Estimates, from a fitted model

For each compound: ML-estimated cell parameter a [angstroms]; ML-estimated heat of formation [eV per atom]
Li3In2Sn4 (P6_3/mmc) 5.10 -0.24
Pr2IrC2 (I4/mmm) 4.01 -0.53
LiNi (P-6m2) 2.93 -0.06
SrMg2P2 (P-3m1) 4.33 -1.1
Se2Mn3Ag9As7 (P-6) 9.5 -0.14
Sr3SbO (Pm-3m) 5.00 -1.9
HoCo3C (Pm-3m) 3.97 -0.32
LuGe2.97Hg0.03 (Pm-3m) 4.61 -0.46
CoSiTeO6 (P312) 4.93 -1.8
Na2V2ZnSe7 (P-42_1m) 9.1 -0.8
Sr3TaB3(SiO7)2 (P321) 9.1 -3.2
YbIn2Pd5 (I4/mmm) 4.69 -0.69
Mn2.6InPt0.4 (P-43m) 6.09 -0.14
Ba0.62Sr0.38MoO4 (I4_1/a) 5.53 -2.7
Rb4CaZn3F12 (R-3m) 4.82 -3.1
Na2CdC (P63/mmc) 4.07 0.25
NaTaSO (P4/nmm) 3.23 -1.9
LiPH6 (P-4c2) 6.9 -0.07
Nb0.0443Ti1.0637SbFe1.222 (F-43m) 6.26 -0.44
Fe2NiSn (I-4m2) 5.70 -0.09
Ba2GeCl2O3 (I4) 8.5 -2.7
AlSbPt3 (P63/mmc) 4.87 -0.70
Pd3Si0.09S0.91 (I-4) 7.7 -0.26
GdDy2Si2 (P-3m1) 5.98 -0.8